Surrogate-model predictions

surrogate HSE gives Si on O's site next to interstitial Be in monoclinic HfO2 [P21/c] (remark: shallow levels aren't counted) a (2+/0) defect level above the top of the valence band of 2.73 eV.